Approximate values from a learned model for possibly hypothetical materials (not calculations)

Compound & Symmetry & Functional & Remark & Result \\
\hline
tetragonal Ba₈In₄Ga₁₆Fe₃Ni₉ & P4/mmm, no. 123 & ML-DFT (r2SCAN) & - & compression modulus 54 GPa \\
rhombohedral SrGa₂SnO₆ & R-3, no. 148 & ML-DFT (r2SCAN) & without LO-TO splitting & highest phonon wavenumber at q = 0 (without LO–TO splitting) 654 cm^-1 \\
a-Se₀.₆₄Si₀.₃₆ & - & ML-r2SCAN with HSE06's shift & a learned potential made the glass; this method failed a lab check & predicted optical band gap (Tauc) 2.59 eV \\
fluorite CaF₂(110) on BaPbO₃(010) [Pnma] & - & ML-r2SCAN+rVV10 & this method failed a lab check & W_sep 1.06 J/m^2 \\
rhombohedral La₂Mn₃FeB₃C₂ & R-3m, no. 166 & ML-DFT (r2SCAN) & - & free-carrier plasma frequency 1.94 eV \\
tetragonal sodium orthovanadate (Na₃VO₄) & P-42m, no. 111 & ML-DFT (r2SCAN) & - & me* 6.6 m_0 \\
C8H4FN3O3 & P-1 & ML-r2SCAN+rVV10 & - & hole eff. mass 6.7 m_0 \\
triclinic Li₃InV₂O₈ & P1, no. 1 & ML-DFT (r2SCAN) & - & compression modulus 67 GPa \\